Within ML-r2SCAN meta-GGA, BiPO4 (P3121) is found to have an optical reflectivity at photon energies below Eg of 0.10.

Within ML-r2SCAN meta-GGA, monoclinic SrCaGdRuCl6 (Pc) is found to have a vibrational Helmholtz free energy at 100 K of 23 meV atom⁻¹.

Within ML-r2SCAN meta-GGA, NaBiMo2O8 (I-4) is found to have a single-crystal elastic constant C13 of 58 GPa.

trigonal C6H15BrN3NaO3 (P31c) was studied in ML-r2SCAN+rVV10, where its Debye temperature ΘD based on the mean phonon frequency ⟨ω⟩ equals 2153 K.

Ir2PtSn (P4/mmm) was studied in ML-r2SCAN meta-GGA, where its cohesive energy equals 5.9 eV atom⁻¹.

Within ML-r2SCAN meta-GGA, orthorhombic SmBTe3 (Pna21) is found to have a single-crystal elastic constant C13 of 27 GPa.

Within ML-r2SCAN meta-GGA, cubic ZrRhPdAl (F-43m) is found to have an imaginary part of the interband dielectric function at 2 eV of 10.

the hexagonal Si3N4 (0001) surface (P63/m) was studied in ML-r2SCAN meta-GGA, where its offset of occupied surface levels above the VB edge equals 0.48 eV.